Machine-learning estimates, not calculations

Within estimated HSE06, the nearest-neighbour pair of the Al_Zr substitutional defect and one Re atom in place of a host Zr atom in monoclinic ZrO2 is found to have an association energy for Al_Zr(-1) + Re_Zr(-2) → Al_Zr–Re_Zr(-3) of -0.16 eV. Al on Mo's site next to Si on Mo's site in bulk 2H-MoS2 was studied in ML-predicted HSE06, where its binding energy at E_F = mid-gap equals 0.09 eV. N on O's site next to interstitial Cu in quartz (SiO2) (space group P3221) was studied in estimated HSE06, where its pair binding energy at total charge +2 equals 0.68 eV. The nearest-neighbour configuration of Al occupying one C site and an extra K atom between lattice sites in C (space group Fd-3m) was studied in ML-HSE06 (remark: shallow levels aren't counted), where its depth of the +1/0 level below the CBM equals 4.82 eV.